Estimates, from a fitted model

# ML-estimated Debye temperature Θ_D [kelvins]
Al5As4P is 405
PbErRh [P6_3mc, hexagonal] is 210
RuZrSb is 277
PtHfP is 272
NdNiPO [P4/nmm] is 315
BaRh2Sb2 [I4/mmm] is 209
CuCo3Fe5Al5Ce is 433
Pt13Fe6Al4 [Im-3m, cubic] is 301
TiLiZrScV is 311
MgSr2As2 is 269
FeTe2Au2 is 153
Ni4ErGe is 342
Re0.67Mo0.33 is 366
Fe2SrSi2 [I4/mmm, tetragonal] is 382
AgYSr2Ge2 is 261
Nb0.6Zr0.4Si2 is 628
HfBRe is 405
AlTe3Ge is 185
Ni3Sn0.94Pb0.06 is 367
PbPd2La is 170
Fe6Ga21La13 [Im-3, cubic] is 254
Al9Co3Y is 558
La3Mg4Pt3 is 201
GeBi is 165